Formula; Space group; System; Theory; Remark; Result
Ga4LaCa6AsS15; C2/c, monoclinic; -; ML-r²SCAN; -; electronic dielectric constant 5.78
YPd4Pt6Au2; Immm; (001) surface; ML-r²SCAN; -; O adsorption energy (r2SCAN) 1.76 eV
HfNiTl2S4; Fmm2, orthorhombic; -; ML-r²SCAN; without LO-TO splitting; maximum zone-center phonon frequency (no LO-TO splitting) 362 cm⁻¹
monolayer WSe2 supported on Ag(110); -; -; ML-r2SCAN+rVV10 with HSE06 band edges; this method failed a lab check; n-SBH 0.49 eV
GaCu2BS4; I-4, tetragonal; Co-on-Cu substitution; ML-DD-RSH-CAM; further charges may be stable; (0/-) CTL above the VBM 3.77 eV
PaCu2Rb2Se4; C2/m, monoclinic; -; ML-r2SCAN+rVV10; -; estimated E_g 0.56 eV
monoclinic Ga4GeO8(001)/cubic BaZrO3(100) heterojunction, fit 4; -; -; ML-r2SCAN+rVV10 with HSE06 band edges; -; valence-band edge of Ga4GeO8 above that of BaZrO3 -0.81 eV
In2Y4KN3; R-3m, rhombohedral; -; ML-r²SCAN; -; shear modulus 40.2 GPa
Ag3PS4; I-42m; at 300 K; ML-r²SCAN; -; isotopically pure lattice thermal conductivity 0.37 W/mK
Ba3IrS3N3; P63/m, hexagonal; N vacancy defect; ML-HSE; further charges may be stable; (+/0) CTL above the VBM 0.65 eV
PtBaSi2Ge; I4mm, tetragonal; (110) face; ML-GGA-PBEsol; -; workfunction 3.52 eV
In0.375Ga0.625As0.0625Sb0.9375/CdS1−xSex (x = 0.4375), pseudomorphic on InAs0.25Sb0.75(001); -; -; ML-HSE06+SOC; this method failed a lab check; conduction-band edge of CdS0.5625Se0.4375 above that of In0.375Ga0.625As0.0625Sb0.9375 -0.17 eV
PuAuRbTe3; Cmcm, orthorhombic; -; ML-r²SCAN; -; mean linear CTE at 300 K 21.8 ppm/K
Rb4Tl2Mn2O5; P2221; -; ML-r2SCAN+U and HSE06; -; total (electronic + ionic) dielectric constant 10.8
Mo2B on AlGaAs2(001); -; -; ML-r²SCAN; -; interfacial energy per unit area (γ_int) 1.67 J m-2
YScO3/Ba0.5Sr0.5Hf0.25Ti0.75O3, pseudomorphic on Ba0.5Sr0.5Zr0.5Ti0.5O3(001); -; -; an ML model of a dielectric-dependent hybrid+SOC; this method failed a lab check; conduction-band edge of Ba0.5Sr0.5Hf0.25Ti0.75O3 above that of YScO3 -2.86 eV